| compound | space group | system | functional | remark | ionization energy [eV] |
|---|---|---|---|---|---|
| CoNbF₆ | C2/m | (101) slab, from the bulk band edges | ML-DFT (r2SCAN) | - | 5.10 |
| Cs₂RbVCl₆ | Fm3̄m | (111) slab, from the bulk band edges | ML-r²SCAN+U | - | 4.63 |
| double perovskite Sr₂YReO₆ | - | (102) slab, from the bulk band edges | ML-r²SCAN+rVV10 | - | 3.49 |
| Dy₃Y₃In₂Se₁₂ | Pm3̄ | (110) slab, from the bulk band edges | ML-DFT (r2SCAN) | 4f levels left out | 6.09 |
| RhAsCl₂ | P3m1 | (112̄0) slab, from the bulk band edges | ML-r²SCAN+rVV10 | - | 6.23 |
| Mo2P3S10 | P-1 | (001) surface, from the bulk band edges | ML-r²SCAN+U | - | 5.92 |
| Ca3LaSb3 | R-3 | (01-12) surface, from the bulk band edges | ML-r²SCAN+rVV10 | - | 3.92 |
| Mg2TeSe | Cm | (010) surface, from the bulk band edges | ML-hybrid DFT (HSE06) | - | 6.32 |
| double perovskite NaCa₂IO₆ | - | (100) slab, from the bulk band edges | ML-DFT (r2SCAN) | - | 6.08 |
| Eu₂Gd₄Cd₃Se₉S₂ | I4̄2d | (100) slab, from the bulk band edges | ML-DFT (r2SCAN) | - | 3.87 |
| Y2Mg2O5 | R-3m | (0001) surface, from the bulk band edges | ML-DFT (r2SCAN) | - | 6.10 |
| Fe₃AlSn₂Se₈ | I222 | (001) slab, from the bulk band edges | ML-r²SCAN+rVV10 | - | 5.30 |
| CaZnTeO₅ | C2/c | (113̄) slab, from the bulk band edges | ML-DFT (r2SCAN) | - | 7.35 |
| IrMgO₃ | R3̄c | (101̄4) slab, from the bulk band edges | ML-DFT (r2SCAN) | - | 5.60 |
| NaIn₃O₈ | C2/m | (001) slab, from the bulk band edges | ML-r²SCAN+U | - | 5.08 |
| ClO₂Br | P2₁2₁2₁ | (101) slab, from the bulk band edges | ML-hybrid DFT (HSE06) | - | 7.93 |
| Al₃₁SbN₃₂ | P4̄3m | (100) slab, from the bulk band edges | ML-hybrid DFT (HSE06) | - | 4.68 |
| Ba3V2O8 | R-3m | (10-11) surface, from the bulk band edges | ML-hybrid DFT (HSE06) | - | 5.63 |
| Ba₂Sn₅F₁₈ | P2₁2₁2₁ | (101) slab, from the bulk band edges | ML-r²SCAN+rVV10 | - | 6.84 |
| LiTaO₃ | R3̄ | (101̄7) slab, from the bulk band edges | ML-DFT (r2SCAN) | - | 7.96 |
| Bi₃LuO₆ | R3̄ | (213̄4) slab, from the bulk band edges | ML-hybrid DFT (HSE06) | - | 5.27 |
| La₂TeF₄ | P6₃ | (101̄0) slab, from the bulk band edges | ML-hybrid DFT (HSE06) | - | 5.03 |
| BaMoO₄ | I4₁/amd | (101) slab, from the bulk band edges | ML-hybrid DFT (HSE06) | - | 6.57 |
| TlGaO₂ | R3̄m | (101̄7) slab, from the bulk band edges | ML-DFT (r2SCAN) | - | 4.48 |
| Al₃GeAsO₈ | P1̄ | (100) slab, from the bulk band edges | ML-r²SCAN+U | - | 7.01 |
| Ni₂Si(As₂O₇)₂ | C2/c | (100) slab, from the bulk band edges | ML-r²SCAN+U | - | 8.80 |
| Cs₂BaNpSe₄ | P3̄m1 | (0001) slab, from the bulk band edges | ML-hybrid DFT (HSE06) | - | 2.24 |
| Rb₂KDyBr₆ | Fm3̄m | (110) slab, from the bulk band edges | ML-hybrid DFT (HSE06) | 4f levels left out | 7.46 |
| Mg₂ZrO₄ | P4̄m2 | (112) slab, from the bulk band edges | ML-hybrid DFT (HSE06) | - | 6.86 |
| Cu₄HfO₄ | I4₁/a | (112) slab, from the bulk band edges | ML-hybrid DFT (HSE06) | - | 5.76 |
| Cs₂RbBe₈Zn₄As₉ | P6₃/mmc | (101̄1) slab, from the bulk band edges | ML-r²SCAN+rVV10 | - | 3.53 |
| SrIn₂Si₃O₁₀ | P2₁2₁2 | (001) slab, from the bulk band edges | ML-hybrid DFT (HSE06) | - | 7.97 |